## ordered Sr0.5Ca0.5YSeS (I4/mmm, no. 139)
ML-r2SCAN+rVV10 results
spectral width of the hyperbolic regime: 0.063 eV